{"compound": "In0.625Al0.0625Ga0.3125P/InGaP (In fraction 0.5625) (substrate: InP(001))", "method": "ML-HSE06 + SOC", "remark": "this method failed a lab check", "hole barrier from the first layer into the second [eV]": -0.06}
{"compound": "In0.375Al0.3125Ga0.3125Sb/GaAsSb (Sb fraction 0.5) (substrate: In0.75Al0.25As(001))", "method": "ML-HSE06 + SOC", "remark": "this method failed a lab check", "hole barrier from the first layer into the second [eV]": 0.32}
{"compound": "In0.5625Ga0.4375As0.875P0.125/InGaAs (In fraction 0.375) (substrate: CdSe(110))", "method": "ML-HSE06 + SOC", "remark": "this method failed a lab check", "hole barrier from the first layer into the second [eV]": -0.09}
{"compound": "CdMgTe (Cd fraction 0.5)/CdS0.1875Se0.3125Te0.5 (substrate: CdTe(001))", "method": "ML-HSE06 + SOC", "remark": "this method failed a lab check", "hole barrier from the first layer into the second [eV]": -0.14}
{"compound": "GaAs0.125P0.875/AlSb on GaSb(001)", "method": "ML-HSE06 + SOC", "remark": "this method failed a lab check", "hole barrier from the first layer into the second [eV]": 0.01}
{"compound": "SiGe (Ge fraction 0.75)/SiGe (Ge fraction 0.25) (substrate: Ge(001))", "method": "ML-HSE06 + SOC", "remark": "this method failed a lab check", "hole barrier from the first layer into the second [eV]": 0.25}
{"compound": "AlSb/AlAs0.3125Sb0.6875 on InP(001)", "method": "ML-HSE06 + SOC", "remark": "this method failed a lab check", "hole barrier from the first layer into the second [eV]": 0.27}
{"compound": "gallium arsenide/silicon (substrate: Al0.25Ga0.75As(001))", "method": "ML-HSE06 + SOC", "remark": "this method failed a lab check", "hole barrier from the first layer into the second [eV]": 0.10}
{"compound": "InGaP (In fraction 0.75)/gallium antimonide (substrate: InP(001))", "method": "ML-HSE06 + SOC", "remark": "this method failed a lab check", "hole barrier from the first layer into the second [eV]": -1.16}
{"compound": "zinc oxide/AlGaN (Al fraction 0.4375) (substrate: Al0.1875Ga0.8125N(0001))", "method": "ML-HSE06 + SOC", "remark": "this method failed a lab check", "hole barrier from the first layer into the second [eV]": 0.42}
{"compound": "GaSb/AlAs0.625Sb0.375 on AlSb(001)", "method": "ML-HSE06 + SOC", "remark": "this method failed a lab check", "hole barrier from the first layer into the second [eV]": 0.56}
{"compound": "In0.1875Al0.1875Ga0.625As/InP on InP(001)", "method": "ML-HSE06 + SOC", "remark": "this method failed a lab check", "hole barrier from the first layer into the second [eV]": 0.45}